# Neural-network predictions for known or invented materials

When hexagonal Ti2PtP2 (No. 194) is calculated with ML-r²SCAN, the enthalpy of formation is -1.05 eV atom⁻¹. When tetragonal CdBe5O6 (No. 131) is calculated with ML-r2SCAN+U, the enthalpy of formation is -2.59 eV atom⁻¹. We ran ML-r2SCAN+rVV10 on CsNi3Sb4Pd2Ru (Pmmn) and found that its enthalpy of formation is -0.31 eV atom⁻¹. When orthorhombic Pd7MoSe16 (No. 59) is calculated with ML-r2SCAN+rVV10, the enthalpy of formation is -0.29 eV atom⁻¹.